Task: estimate the ML-r²SCAN+rVV10 with HSE06 band edges result for the point defect H_i in monoclinic Ag2In2SSe3 in C2, No. 5 (remark: further charges may be stable).
Answer: E(+/0) - E_VBM 1.11 eV

Task: estimate the ML-DD-RSH-CAM result for interstitial H in CaBi2O4 in C2/m (remark: further charges may be stable).
Answer: E(+/0) - E_VBM 3.66 eV

Q: What does ML-hybrid DFT (HSE06) give for the point defect Ta_Sc in monoclinic BaSc2O4 (barium scandium oxide) in P21/c, No. 14 (remark: further charges may be stable)?
A: The E(+/0) - E_VBM is 4.73 eV.

Task: estimate the ML-r²SCAN+rVV10 with HSE06 band edges result for the point defect Hf_O in monoclinic O9Se2V2 in P21/c, No. 14 (remark: further charges may be stable).
Answer: E(+/0) - E_VBM 2.72 eV

Task: estimate the ML-r²SCAN with HSE06 band edges result for the point defect Ga_Cu in monoclinic Cu3PSSe3 in Cm, No. 8 (remark: further charges may be stable).
Answer: E(+/0) - E_VBM 0.63 eV

Task: estimate the ML-hybrid DFT (HSE06) result for the point defect La_Ca in PbCl2-type CaF2 (remark: further charges may be stable).
Answer: E(+/0) - E_VBM 8.64 eV

Task: estimate the ML-r²SCAN+rVV10 with HSE06 band edges result for Al on Lu's site in Lu2CdS4 in I-42d (remark: further charges may be stable).
Answer: E(+/0) - E_VBM 0.27 eV

Task: estimate the ML-hybrid DFT (HSE06) result for F vacancy in Ca2PbF6 in P-3m1 (remark: further charges may be stable).
Answer: E(+/0) - E_VBM 4.92 eV

Q: What does ML-hybrid DFT (HSE06) give for the point defect V_O in monoclinic CsFO2Te in Cm, No. 8 (remark: further charges may be stable)?
A: The E(+/0) - E_VBM is 2.05 eV.

Task: estimate the ML-r²SCAN+rVV10 with HSE06 band edges result for the point defect C_Se in orthorhombic CdCu2Se2SiTe2 in Fmm2, No. 42 (remark: further charges may be stable).
Answer: E(+/0) - E_VBM 0.02 eV

Task: estimate the ML-r²SCAN+rVV10 with HSE06 band edges result for the point defect Tb_Zn in orthorhombic CdZnSe2 (cadmium zinc selenide) in Pmn21, No. 31 (remark: further charges may be stable; 4f levels left out).
Answer: E(+/0) - E_VBM 1.82 eV

Q: What does ML-hybrid DFT (HSE06) give for the point defect V_N in rhombohedral ZnZrN2 (zinc zirconium nitride) in R-3m, No. 166 (remark: further charges may be stable)?
A: The E(+/0) - E_VBM is 2.42 eV.

Task: estimate the ML-r²SCAN+rVV10 with HSE06 band edges result for the point defect Te_Zn in monoclinic OTeZn2 in Cm, No. 8 (remark: further charges may be stable).
Answer: E(+/0) - E_VBM 0.55 eV

Q: What does ML-r²SCAN+rVV10 with HSE06 band edges give for the point defect Nb_Hf in monoclinic Tl2HfSe3 (thallium hafnium selenide) in P21/m, No. 11 (remark: further charges may be stable)?
A: The E(+/0) - E_VBM is 0.19 eV.

Task: estimate the ML-hybrid DFT (HSE06) result for Mg on B's site in LiCuAlBS4 in Pc (remark: further charges may be stable).
Answer: E(+/0) - E_VBM 0.13 eV

Q: What does ML-r²SCAN with HSE06 band edges give for F on O's site in Y3O4Br in Cmcm (remark: further charges may be stable)?
A: The E(+/0) - E_VBM is 5.31 eV.

Task: estimate the ML-r²SCAN with HSE06 band edges result for Se on O's site in Tm2O2S in P-3m1 (remark: further charges may be stable; 4f levels left out).
Answer: E(+/0) - E_VBM 0.50 eV

Task: estimate the ML-r²SCAN+rVV10 with HSE06 band edges result for the point defect H_i in orthorhombic AgC6F5 in Cmcm, No. 63 (remark: further charges may be stable).
Answer: E(+/0) - E_VBM 0.12 eV

Q: What does ML-r²SCAN with HSE06 band edges give for the point defect Ni_Co in rhombohedral AlCo6Ge6O18Sc in R-3, No. 148 (remark: further charges may be stable)?
A: The E(+/0) - E_VBM is 0.93 eV.

Task: estimate the ML-hybrid DFT (HSE06) result for the point defect Se_Mg in tetragonal Mg2SeTe in I-42d, No. 122 (remark: further charges may be stable).
Answer: E(+/0) - E_VBM 0.77 eV

Q: What does ML-r²SCAN with HSE06 band edges give for interstitial O in Mg8GeSi3O16 in Cm (remark: further charges may be stable)?
A: The E(+/0) - E_VBM is 1.13 eV.

Task: estimate the ML-r²SCAN+rVV10 with HSE06 band edges result for the point defect H_i in cubic Ag3NbS4 (silver niobium sulfide) in P-43m, No. 215 (remark: further charges may be stable).
Answer: E(+/0) - E_VBM 1.22 eV

Q: What does ML-r²SCAN+rVV10 with HSE06 band edges give for the point defect Ta_In in monoclinic InGa2As3 (indium gallium arsenide) in Cc, No. 9 (remark: further charges may be stable)?
A: The E(+/0) - E_VBM is 0.66 eV.

Task: estimate the ML-hybrid DFT (HSE06) result for the point defect Sb_Te in cubic Au3NbTe4 (gold niobium telluride) in P-43m, No. 215 (remark: further charges may be stable).
Answer: E(+/0) - E_VBM 0.01 eV